Surrogate-model predictions

Task: estimate the ML-r2SCAN+rVV10 result for HgCdTe2(112) [zincblende (110)] on a HfPdSn(100) substrate.
Answer: work of separation 1.42 J/m²

Task: estimate the ML-r2SCAN+rVV10 result for CuSe2(010) on an Al(111) substrate.
Answer: work of separation 1.34 J/m²

Task: estimate the ML-r2SCAN+rVV10 result for RuAl(110) on YSi(111) (CrB structure) (remark: this method has passed no lab check, and failed one on pairs that react).
Answer: work of separation 3.08 J/m²

Task: estimate the ML-r2SCAN+rVV10 result for Mo(100) on a Ho(0001) substrate.
Answer: work of separation 3.78 J/m²

Task: estimate the ML-r2SCAN+rVV10 result for YZn(100) on a PtS(101) substrate (remark: this method failed a lab check: work of separation).
Answer: work of separation 3.62 J/m²

Q: What does ML-r2SCAN+rVV10 give for Ti2AlN(0001) on a ZrSe2(0001) substrate (remark: this method failed a lab check: work of separation)?
A: The work of separation is 2.25 J/m².

Task: estimate the ML-r2SCAN+rVV10 result for Mo2C(101) on a TaNi3(010) substrate.
Answer: work of separation 4.57 J/m²

Task: estimate the ML-r2SCAN+rVV10 result for I4/mcm Mo5Si3(110) on P6222 NbSi2(10-10).
Answer: work of separation 3.88 J/m²